A fitted model's guesses for possibly hypothetical materials:

ML-r²SCAN predicts that Ca2Sr2AsP3O14 (space group P-1) has an effective mass of the electron polaron of 3.98 m0.

ML-r2SCAN+rVV10 and r2SCAN predicts that BeBr2 (beryllium bromide) (space group Ibam) has an effective mass of the electron polaron of 0.66 m0.